# Machine-learning estimates for possibly hypothetical materials

We ran ML-r2SCAN with HSE06 band edges on substitutional Cr on the Si site in tetragonal tribarium silicate (space group I4/mcm) (Δμ at the growth limit of lowest defect ΔH_f) (remark: further charges may be stable) and found that its energy of defect formation with the Fermi level at the gap centre is -0.06 eV.
When the Nb₃Pt/InAlAs₂(110) contact is calculated with ML-r2SCAN with HSE06 band edges (remark: this method failed a lab check), the Schottky barrier Φ_n is 0.48 eV.
We ran ML-r2SCAN+rVV10 on the silver(111)/ML gallium telluride contact and found that its work of adhesion W_adh for rigid separation is 0.62 J/m2.
When the a-SiO₂/a-HfO₂ heterostructure with a ternary oxide interlayer of 75 cation% Mg and 25 cation% In is calculated with ML-r²SCAN (remark: a learned potential made the glass; this method failed a lab check; the HfO2 is largely crystalline), the V_t shift is -0.320 V.